Within ML-r2SCAN, tetragonal ordered Mg1.5Cd1.5GaSn3P7 (I-4) is found to have a bulk modulus B_0 of 66 GPa. rhombohedral Mn3AuSe8 (R-3m) was studied in ML-r2SCAN+rVV10, where its predicted band gap E_g equals 0.00 eV. Within ML-HSE06, tetragonal Sr2SF2(001) surface (I4/mmm) (from the bulk band edges) is found to have an E_vac − E_VBM of 6.67 eV. Within ML-r2SCAN+rVV10 with HSE06 band edges, NaF(100) [Fm-3m]/Sr4P2O(001) [I4/mmm] is found to have a valence band discontinuity ΔE_v (positive if higher in NaF) of -5.63 eV. crystalline RhW on amorphous HfO2 was studied in ML-r2SCAN (remark: a learned potential made the glass), where its unrelaxed work of separation equals 2.60 J/m^2. Within ML-r2SCAN, orthorhombic CaHf4N6 (Cmcm) is found to have an electron effective mass of 0.70 m_0. Within ML-r2SCAN, amorphous La42Zr35Hf23 oxide (remark: a learned potential made the glass) is found to have a static dielectric constant ε_0 of 23.5. Within ML-r2SCAN, monoclinic Ca2MgMoO6 (P21/c) is found to have a predicted band gap E_g of 2.88 eV.